{"compound": "Ag5Al2", "space_group": "C2/c, no. 15", "system": "(3 0 -1)-oriented surface", "method": "ML-r²SCAN", "E_surf [J m⁻²]": 0.97}
{"compound": "BaAg3In2", "space_group": "Cmcm, no. 63", "system": "(0 1 0)-oriented surface", "method": "ML-r2SCAN+rVV10", "E_surf [J m⁻²]": 0.83}
{"compound": "CuMgO2", "space_group": "I-42d, no. 122", "system": "(1 0 2)-oriented surface", "method": "ML-r²SCAN", "E_surf [J m⁻²]": 1.20}
{"compound": "Ti2TaTl", "space_group": "Cmcm, no. 63", "system": "(1 1 0)-oriented surface", "method": "ML-r²SCAN", "E_surf [J m⁻²]": 1.61}
{"compound": "Zn9Ga4S11", "space_group": "Pm, no. 6", "system": "(3 1 -1)-oriented surface", "method": "ML-r²SCAN", "E_surf [J m⁻²]": 0.48}
{"compound": "Cs7Ta12GaTe16", "space_group": "P1, no. 1", "system": "(1 1 1)-oriented surface", "method": "ML-r2SCAN+rVV10", "E_surf [J m⁻²]": 0.31}
{"compound": "Eu3BMoIrOs", "space_group": "P63mc, no. 186", "system": "(11-20)-oriented surface", "method": "ML-r²SCAN", "E_surf [J m⁻²]": 1.08}
{"compound": "CsDyTe2", "space_group": "P63/mmc, no. 194", "system": "(10-12)-oriented surface", "method": "ML-r2SCAN+rVV10", "E_surf [J m⁻²]": 0.48}
{"compound": "Al2HfN3", "space_group": "Fmm2, no. 42", "system": "(1 0 0)-oriented surface", "method": "ML-r²SCAN", "E_surf [J m⁻²]": 1.61}
{"compound": "Zr6PdRuO16", "space_group": "P-1, no. 2", "system": "(0 0 1)-oriented surface", "method": "ML-r²SCAN", "E_surf [J m⁻²]": 1.20}
{"compound": "AgYSc6", "space_group": "P4/mmm, no. 123", "system": "(1 1 2)-oriented surface", "method": "ML-r²SCAN", "E_surf [J m⁻²]": 1.15}
{"compound": "NaB5", "space_group": "P-1, no. 2", "system": "(0 0 1)-oriented surface", "method": "ML-r2SCAN+rVV10", "E_surf [J m⁻²]": 2.06}